Machine-learning estimates, not calculations

We ran estimated DFT-HSE06 on Lu on Hf's site next to interstitial N in monoclinic HfO2 (space group P21/c) and found that its E_b (Lu_Hf⁻ + Nᵢ⁻ → (Lu_Hf-Nᵢ)²⁻, isolated defects minus complex) is -0.07 eV.
When the Ba–Ga complex (Ba_Al–Ga_Al) in theta-Al₂O₃ is calculated with ML-predicted DFT-HSE06, the E_b (Ba_Al⁰ + Ga_Al⁰ → (Ba_Al-Ga_Al)⁰, isolated defects minus complex) is 0.1 eV.
When a complex of a C antisite on the Si site and a substitutional vanadium impurity at the C site in 4H-SiC (space group #186) is calculated with ML-estimated DFT-HSE06, the E_b (neutral pair from neutral constituents, isolated defects minus complex) is 2.1 eV.
We ran surrogate DFT-HSE06 on the Cl–H complex (Clᵢ–Hᵢ) in monoclinic ZrO₂ and found that its E_b (Clᵢ⁻ + Hᵢ⁺ → (Clᵢ-Hᵢ)⁰, isolated defects minus complex) is 0.77 eV.
When the P–O complex (P_Ga–Oᵢ) in monoclinic Ga₂O₃ is calculated with estimated DFT-HSE06, the E_b (neutral pair from neutral constituents, isolated defects minus complex) is 3.21 eV.
When the Ti–Ti complex (Ti_In–Ti_In) in ZB InP is calculated with ML-DFT-HSE06, the E_b (neutral pair from neutral constituents, isolated defects minus complex) is 0.13 eV.
When I on Si's site next to interstitial Cr in diamond cubic Si (space group Fd-3m) is calculated with ML-estimated DFT-HSE06, the E_b (I_Si⁰ + Crᵢ⁺ → (I_Si-Crᵢ)⁺, isolated defects minus complex) is 0.98 eV.
When the Ca–Mg complex (Ca_Ga–Mg_Ga) in zinc-blende GaAs is calculated with ML-predicted DFT-HSE06, the E_b (neutral pair from neutral constituents, isolated defects minus complex) is 0.06 eV.